Within ML-r2SCAN shifted to the HSE06 gap, As7Mg6O24Rb [P21/m, no. 11] is found to have a n at 589 nm of 1.69.

Within ML-r2SCAN shifted to the HSE06 gap, NaO8S2Tl [R-3, no. 148] is found to have a n at 589 nm of 1.76.

KRbUPbSe4 [Cm] was studied in ML-r2SCAN+rVV10 shifted to the HSE06 gap, where its n at 589 nm equals 2.57.

Within ML-r2SCAN+rVV10 shifted to the HSE06 gap, Cs2FeS4Ti [Fddd, no. 70] is found to have a n at 589 nm of 2.27.

Within ML-r2SCAN shifted to the HSE06 gap, O9Sb3Y [P1, no. 1] is found to have a n at 589 nm of 1.98.

C8H18N10S2 [P-1] was studied in ML-r2SCAN shifted to the HSE06 gap with spin–orbit coupling, where its n at 589 nm equals 1.88.

Within ML-r2SCAN shifted to the HSE06 gap, Zn2GeAs4 [Pnma] is found to have a n at 589 nm of 4.45.

AlLa3O16Ta4 [P1, no. 1] was studied in ML-r2SCAN shifted to the HSE06 gap, where its n at 589 nm equals 2.12.

Within ML-r2SCAN+U shifted to the HSE06 gap, Ba3Fe10O20Zr [C2/m, no. 12] is found to have a n at 589 nm of 2.10.

Ga8O24ScV7 [P-3m1, no. 164] was studied in ML-r2SCAN+U shifted to the HSE06 gap, where its n at 589 nm equals 2.17.

InNiSe7Y3 [P63, no. 173] was studied in ML-r2SCAN shifted to the HSE06 gap, where its n at 589 nm equals 3.01.

Within ML-r2SCAN shifted to the HSE06 gap, BF10SrV [Pnma, no. 62] is found to have a n at 589 nm of 1.55.

Within ML-r2SCAN shifted to the HSE06 gap, Cr2Na3PuS6 [C2/m, no. 12] is found to have a n at 589 nm of 2.76.

Within ML-r2SCAN shifted to the HSE06 gap, GeHfO6Si [Pmmn, no. 59] is found to have a n at 589 nm of 1.93.

Within ML-r2SCAN shifted to the HSE06 gap, Ga4SiH6OF6 [Pnma] is found to have a n at 589 nm of 1.74.

Within ML-r2SCAN shifted to the HSE06 gap, Li2MgSiSe4 [I-42m] is found to have a n at 589 nm of 2.27.

Within ML-r2SCAN shifted to the HSE06 gap, CrMnS4Ti [Cm, no. 8] is found to have a n at 589 nm of 3.52.

Within ML-r2SCAN+U shifted to the HSE06 gap, AlMoO6Ta [P42nm, no. 102] is found to have a n at 589 nm of 2.46.

Within ML-r2SCAN shifted to the HSE06 gap, O5PmScSi [Pbca, no. 61] is found to have a n at 589 nm of 1.87.

Within ML-r2SCAN shifted to the HSE06 gap, Ce9Be3SiGe2S21 [P63] is found to have a n at 589 nm of 2.55.

P2S8Sr3 [P21/c, no. 14] was studied in ML-r2SCAN+rVV10 shifted to the HSE06 gap, where its n at 589 nm equals 2.26.

Ba2CuO6Ta [Fm-3m, no. 225] was studied in ML-r2SCAN shifted to the HSE06 gap, where its n at 589 nm equals 3.47.

Within ML-r2SCAN+U shifted to the HSE06 gap, NaO6U2 [Pnn2, no. 34] is found to have a n at 589 nm of 2.16.

Within ML-r2SCAN+rVV10 shifted to the HSE06 gap, MgGa2O3Cl2 [I41md] is found to have a n at 589 nm of 1.75.

Within ML-r2SCAN+U shifted to the HSE06 gap, Ba2MnMoO6 [P21/c, no. 14] is found to have a n at 589 nm of 2.46.

Within ML-r2SCAN+rVV10 shifted to the HSE06 gap, Bi3GaSe6 [P21/m, no. 11] is found to have a n at 589 nm of 4.44.

Within ML-r2SCAN shifted to the HSE06 gap, Bi2Li2S3Se [Imm2, no. 44] is found to have a n at 589 nm of 4.29.

CaLiSe2TeY [Cmcm, no. 63] was studied in ML-r2SCAN+rVV10 shifted to the HSE06 gap, where its n at 589 nm equals 2.72.

Within ML-r2SCAN shifted to the HSE06 gap, O2SeY2 [P-3m1, no. 164] is found to have a n at 589 nm of 2.30.

Within ML-r2SCAN shifted to the HSE06 gap, NaLu3S5 [C2/m] is found to have a n at 589 nm of 2.44.

Within ML-r2SCAN+rVV10 shifted to the HSE06 gap, AsGaO5Si [P1, no. 1] is found to have a n at 589 nm of 1.74.

Within ML-r2SCAN shifted to the HSE06 gap, BaF36RuSr3Zr6 [R-3m, no. 166] is found to have a n at 589 nm of 1.55.